These calculated values have been blurred a little, so none is exact

HfSiO4 [I41/amd], Ti on Hf's site next to a vacancy of O; approximate HSE06; energy released by the reaction Ti_Hf(0) + v_O(+1) → Ti_Hf–v_O(+1) 1.67 eV